Values estimated by a neural network:

PdS2 monolayer supported on ZrSiTe; ML-r2SCAN+rVV10; unrelaxed work of adhesion 0.3 J m-2
PdS2 monolayer supported on Pt(111); ML-r2SCAN+rVV10; unrelaxed work of adhesion 1.5 J m-2
Bi2Se3 monolayer supported on Mg(0001); ML-r2SCAN+rVV10; unrelaxed work of adhesion 2.1 J m-2
monolayer ZrSe2 on W(111); ML-r2SCAN+rVV10; unrelaxed work of adhesion 2.0 J m-2
monolayer Bi2Te3 on AuIn2(111); ML-r2SCAN+rVV10; unrelaxed work of adhesion 0.5 J m-2
GaSe monolayer supported on NbS2; ML-r2SCAN+rVV10; unrelaxed work of adhesion 0.3 J m-2
MoTe2 monolayer supported on TaS2; ML-r2SCAN+rVV10; unrelaxed work of adhesion 0.4 J m-2
Bi2Te3 monolayer supported on Td-WTe2; ML-r2SCAN+rVV10; unrelaxed work of adhesion 0.2 J m-2
monolayer MoSSe (S side down) on NbSe2; ML-r2SCAN+rVV10; unrelaxed work of adhesion 0.3 J m-2
GeSe monolayer supported on Fe(110); ML-r2SCAN+rVV10; unrelaxed work of adhesion 3.3 J m-2
InSe monolayer supported on IrTe2; ML-r2SCAN+rVV10; unrelaxed work of adhesion 0.3 J m-2
monolayer GeS on Cu(100); ML-r2SCAN+rVV10; unrelaxed work of adhesion 1.3 J m-2
monolayer MoS2 on TiS2; ML-r2SCAN+rVV10; unrelaxed work of adhesion 0.3 J m-2
PdS2 monolayer supported on Cu(110); ML-r2SCAN+rVV10; unrelaxed work of adhesion 1.3 J m-2
PtS2 monolayer supported on Ni(100); ML-r2SCAN+rVV10; unrelaxed work of adhesion 2.1 J m-2
monolayer MoSe2 on AuIn2(111); ML-r2SCAN+rVV10; unrelaxed work of adhesion 0.4 J m-2